Estimates, from a fitted model

# ML-estimated bulk modulus K [GPa]; ML-estimated fusion temperature [K]; ML-estimated average atomic volume [Å³/atom]; ML-estimated heat of formation [eV/atom]
nickel metasilicate 140 1771 10.12 -2.38
P-62m Zr2P 140 2366 18.69 -1.21
Ho2Tc4P6C 170 1801 15.22 -0.78
Bi2BaSe4 35 1189 30.4 -0.87
Ge7Mo3 160 1692 15.54 -0.15
P63/m In0.539Nb3Te3Se 76 1608 23.8 -0.62
TlScBr4 15 774 32.7 -1.62
N(FeGa)2 160 1211 12.02 -0.27